compound; symmetry; theory; modulus of rigidity [GPa]
Ca3SiGeO7; #46; ML-r²SCAN; 60
AcSc(BO3)2; P4122; ML-r²SCAN; 52
V7Pt; #229; ML-r²SCAN; 67
GeTeS4; C2; ML-r²SCAN+rVV10; 10.9
Te8H24F6N7NiP; #2; ML-r²SCAN+rVV10; 7.5
Ca2Cu4GeSi3; #115; ML-r²SCAN; 48.0
Rb5TcU4OF29; #1; ML-r²SCAN+rVV10; 11.1
Tl3Ce2YS6; #149; ML-r²SCAN+rVV10; 22.3
MgBe2B2; #164; ML-r²SCAN+rVV10; 89
Au2PtF; #123; ML-r²SCAN; 21.3
Y4Sn4Pd11Au3; #115; ML-r²SCAN; 30.4
NaSrPdTaO6; #160; ML-r²SCAN+rVV10; 93
LiBe11NbO13; #156; ML-r²SCAN; 153
Si3Sn2Se10; #137; ML-r²SCAN+rVV10; 12.4
Hg3CdSe2S2; C2; ML-r²SCAN+rVV10; 13.6
LaTaCo2Al; #119; ML-r²SCAN; 33.5
Mo6Os7Ir2N3; #189; ML-r²SCAN; 220
ScFeCoP2; #6; ML-r²SCAN; 108
Gd6MgAg5; Immm; ML-r²SCAN; 23.9
Ti4Hg2C3; P-3m1; ML-r²SCAN; 76
TiFe4In; #216; ML-r²SCAN; 76
NiScPuO6; #163; ML-r²SCAN+U; 61
CaY7Hf7MgRh16; #6; ML-r²SCAN; 43.4
BaAuZn2Si; #107; ML-r²SCAN; 32.5
Sm2SnGePd2; #162; ML-r²SCAN; 37.0
LiMnBO3; #174; ML-r²SCAN+U; 35.2
Ca2HfZrN4; #10; ML-r²SCAN; 139
Ce3CuSnS7; P63; ML-r²SCAN; 28.5
AlInPt8Au6; P-3; ML-r²SCAN; 39.0
Ca3Cu2Si4; C2/m; ML-r²SCAN; 47.5
Bi2CoTiO6; #14; ML-r²SCAN+U; 65
LiBi3O4I2; Amm2; ML-r²SCAN+rVV10; 26.8